Learned estimates of DFT results for possibly hypothetical materials

orthorhombic vanadium chromium carbide VCr2C [Pmmn], (001) facet / ML-PBEsol / specific surface energy: 3.19 J/m2
Ga2AsP(112) [zincblende (110)] grown on InGaO3(0001) / ML-r²SCAN+rVV10 with HSE06 band edges / VBM of Ga2AsP relative to InGaO3: 3.04 eV
2L-Nb2PdSe6 / ML-r²SCAN+rVV10 (remark: this method failed a lab check) / work of separation W_sep: 0.355 J/m2
amorphous Ga-Zn-W-Ge-O (cation ratio Ga:Zn:W:Ge = 51:25:16:8) / ML-r²SCAN+rVV10 (remark: a learned potential made the glass) / E-modulus: 76 GPa
orthorhombic yttrium aluminum sulfide Y3AlS6 [Cmc2_1], (131) facet, from the bulk band edges / ML-r²SCAN / valence band maximum below the vacuum level: 6.14 eV
CaAu5/AlN(000-1) interface / ML-r²SCAN with HSE06 band edges (remark: this method failed a lab check) / barrier height Φ_Bn: 2.54 eV
Na2Sr3PaSe6 [C2/m] / ML-r²SCAN+rVV10 / electron band mass: 4.4 mₑ
monoclinic YbBi2O4I [Cm] / ML-r²SCAN+rVV10 / valence-band hole effective mass: 1.34 mₑ
amorphous SiB2.647C0.235N2 (mass density 2.467 g cm⁻³) / ML-r²SCAN+rVV10 (remark: a learned potential made the glass) / E-modulus: 212 GPa
tetragonal Ba2NbSbF12 [I4_1/a] / ML-r²SCAN / static dielectric constant κ: 13.1
CoGe2(110) grown on CaS(100) / ML-r²SCAN+rVV10 (remark: this method failed a lab check) / W_sep: 0.86 J/m2
In0.1875Ga0.8125N/ZnO on AlN(0001) / ML-HSE06 with spin–orbit coupling (remark: this method failed a lab check) / VBM of In0.1875Ga0.8125N relative to ZnO: 0.16 eV
Co2Rh9Ir [P4/mmm] / ML-r²SCAN (remark: without LO-TO splitting) / highest-frequency Γ mode without LO–TO splitting: 252 1/cm
rhombohedral cadmium zirconium oxide Cd3Zr2O7 [R32] / ML-r²SCAN / static dielectric constant κ: 31.1
tetragonal MnNi2OsRhPt4 [I4mm] / ML-r²SCAN / modulus of rigidity: 116 GPa
Ni3B/Ge(111) interface / ML-r²SCAN with HSE06 band edges (remark: this method failed a lab check) / barrier height Φ_Bn: 0.62 eV